The following values are all machine-learning estimates of the named functional's results, rather than calculations or measurements. Some random noise has been added.

ML-r2SCAN | Tl(0001) in contact with CrB-type NbB(111) across an interface containing N at a dose of 3.6e14 cm^-2 (remark: not checked against measurements) | relaxed work of separation (impurity left on the energetically preferred surface) | about 1.15 J/m2
For one Fe atom in an interstitial position as a nearest neighbour of one Sc atom in place of a host Si atom in 4H-SiC, the neutral-state binding energy at the ML-HSE06 level of theory is 2.7 eV.
The ML-r2SCAN+rVV10 prediction for the film-substrate work of separation (including relaxation, with the impurity remaining on the surface where it is more stable) of the Cu(001)/rock salt-type ZrN(001) junction incorporating 10.7 Zr atoms per square nanometre (remark: this method has passed no lab check, and failed one on pairs that react) is about 3.7 J/m2.
For reference, the ML-r2SCAN relaxed work of separation (impurity left on the energetically preferred surface) for a layer of TiAl(101) on a substrate of Ti2N(101) (anti-rutile structure) with 7.0 atoms/nm² of Ti sandwiched between them (remark: not checked against measurements) is 3.6 J/m².
For the work of separation (relaxed, with the impurity staying on whichever surface gives the lower energy) for Mo(110) deposited over 6.0 atoms/nm² of Si on aluminium diboride-type ScB2(10-11) (remark: this method has passed no lab check, and failed one on pairs that react), the ML-r2SCAN+rVV10 value is about 2.8 J/m2.
We report the ML-HSE06 pair stabilization energy (energy saved by combining two neutral defects into a neutral complex) for an extra Cl atom between lattice sites as a nearest neighbour of interstitial Au in quartz-type GeO2 as 1.9 eV.
The ML-HSE06 pair dissociation energy (energy needed to split the neutral pair into isolated neutral defects) for substitutional F on the Ge site in the first coordination shell of the Zr-on-Si substitution in SiGe, ordered as zinc blende (the real alloy is random) is about 3.2 eV.
For the interfacial work of separation (both surfaces relaxed, impurity retained by the one that binds it more strongly) of CoAl(110) on TiO2(101) (rutile structure) with 7.0 S atoms per square nanometre trapped beneath the film (remark: not checked against measurements), ML-r2SCAN yields 0.15 J/m².
For reference, the ML-HSE06 binding energy for the nearest-neighbour pair of Mg at a site normally held by Y and the B interstitial in Y2O3 (remark: all defects neutral) is about 5.9 eV.
According to ML-HSE06, the total binding energy (energy released on assembling the neutral cluster from isolated neutral defects) for the Se2GeV cluster in Si (Fd-3m) equals about 5.9 eV.
This section concerns the ScGe/SiGe(001) interface with a substitutional Al atom (remark: an idealized interface), whose segregation energy (energy change on moving the dopant from inside the semiconductor to its most stable interface site) in ML-r2SCAN is about -0.8 eV.
For C on the O sublattice paired with the Cl-on-O substitution at nearest-neighbour distance in fluorite CeO2, we find the ML-HSE06 pair dissociation energy (energy needed to split the neutral pair into isolated neutral defects) to be 1.96 eV.
For a system consisting of a complex of the Al_Si substitutional defect and one vanadium atom in an interstitial position at nearest-neighbour separation in SiGe (F-43m), the ML-HSE06 pairing energy (isolated neutral defects minus neutral pair, positive if bound) is 1.2 eV.
